# Predictions of a model fitted to DFT for real and hypothetical materials

* AlZr3Mg4 [P63/mmc, hexagonal]: ML-PBEsol rigidity modulus 35.9 GPa